Estimated by a model fitted to DFT

Crystal  Space group  Case  Method  Remark  Result
monoclinic HfO2  -  interstitial N beside interstitial Cu  estimated HSE06  -  binding energy for E_F pinned at the conduction band's bottom 0.13 eV
orthorhombic Si2N2O  -  1NN complex of In at a site normally held by Si with one Li atom in an interstitial position  estimated HSE06  shallow levels aren't counted  E(+1/0) − E_VBM 0.24 eV
HfZrO4  Pc  nearest-neighbor pair of S replacing an O atom and a Mg atom occupying a Zr site, an ordered alloy  ML-predicted HSE06  -  binding energy (positive if they attract) (Mg_Zr(-2) + S_O(+2) → Mg_Zr–S_O(0)) 1.65 eV
diamond-cubic Ge  -  complex of an Ag atom occupying a Ge site and Al substituting for Ge  ML-HSE06  -  complex binding energy for total charge -1 0.46 eV
C-type Y2O3  -  one Lu atom in place of a host Y atom as a nearest neighbour of interstitial H  surrogate HSE06  -  charge-neutral pair binding energy -0.01 eV
bixbyite In2O3  Ia-3  nearest-neighbor pair of phosphorus at an oxygen site and a boron atom occupying an indium site  ML-HSE06  shallow levels aren't counted  depth of the +5/+3 level below the CBM 1.24 eV
litharge-type SnO  -  Mg on Sn's site next to N on O's site  ML-HSE06  -  binding energy in the neutral charge state 0.11 eV
alpha-quartz SiO2  P3221  Sr-on-Si substitution immediately neighbouring S at a site normally held by O  estimated HSE06  -  binding energy evaluated at the conduction band's bottom 0.79 eV
cuprite Cu2O  -  single Li interstitial immediately neighbouring an extra Ni atom between lattice sites  ML-estimated HSE06  -  binding energy associated with Li_i(+1) + Ni_i(0) → Li_i–Ni_i(+1) 0.18 eV
zinc-blende GaAs  -  Mo on Ga's site next to Si on As's site  ML-predicted HSE06  -  binding energy (positive if they attract) (Fermi level at the conduction band's bottom) 0.02 eV
bulk hexagonal BN  -  first-neighbour pair formed by W on the B sublattice and Al substituting for B  surrogate HSE06  shallow levels aren't counted  energy of the 0/-1 transition above the valence band top 4.35 eV
anatase (TiO2)  -  Be on Ti's site next to I on O's site  ML-estimated HSE06  shallow levels aren't counted  transition level for +1/-1 relative to the VBM 1.63 eV
zinc-blende CdTe  F-43m  Ni-on-Cd substitution paired with an empty Cd lattice site at nearest-neighbour distance  ML-HSE06  -  binding energy for E_F pinned at the conduction band's bottom 0.07 eV
2H-AlN  -  Ca on Al's site next to interstitial N  ML-estimated HSE06  shallow levels aren't counted  E(-2/-4) − E_VBM 5.32 eV
ZnS  -  +3 state of W atom at an interstitial site, zinc-blende  surrogate r2SCAN  -  activation energy for migration 1.38 eV
C  Fd-3m  Bi_C substitution paired with tin on the carbon site  ML-estimated HSE06  shallow levels aren't counted  (0/-1) level measured from the valence band maximum 3.31 eV
zinc-blende SiGe  F-43m  one P atom in place of a host Si atom as a nearest neighbour of S substituting for Si, an ordered alloy  ML-HSE06  -  binding energy with the Fermi level at the conduction band's bottom 0.35 eV
CSi  F-43m  vanadium diffusing interstitially, 3C, q=+1  estimated r2SCAN  -  migration barrier 2.96 eV
diamond cubic Si  -  complex of a Cr atom at an interstitial site and interstitial Ni  estimated HSE06  -  pair binding energy for a Fermi level at mid-gap 0.22 eV
bulk 2H-MoS2  -  nearest-neighbour configuration of an extra Co atom between lattice sites and the Ti_Mo substitutional defect  ML-HSE06  -  stabilization energy of the pair in Ti_Mo(-1) + Co_i(+1) → Ti_Mo–Co_i(0) 0.7 eV
rhombohedral LaAlO3  R-3c  F_O substitution next to a lanthanum atom at an interstitial site  ML-estimated HSE06  shallow levels aren't counted  ε(+2/+1) measured down from the conduction band edge 0.29 eV
hexagonal GaN  -  Li_Ga-Fe_i complex  ML-HSE06  -  pair binding energy at total charge 0 2.89 eV
zinc-blende GaP  -  complex of a single Li atom replacing Ga and Cd substituting for Ga at nearest-neighbour separation  ML-predicted HSE06  -  binding energy of the neutral pair 0.51 eV
alpha-quartz GeO2  P3121  P on O's site next to interstitial Cu  estimated HSE06  shallow levels aren't counted  ε(+4/+3) referenced to the valence band edge 0.52 eV